Sr<sub>3</sub>VO<sub>8</sub>As in #146 by ML-r2SCAN => high-frequency dielectric constant ε<sub>∞</sub> 3.17
Sc<sub>6</sub>ZnNi<sub>5</sub> in #65 by ML-r2SCAN => formation energy -0.47 eV atom⁻¹